Surrogate-model predictions

ML-HSE06 run on monoclinic ZrO2, Sn on Zr's site next to W on Zr's site (remark: shallow levels aren't counted) finished: transition level for +2/+1 relative to the VBM = 3.03 eV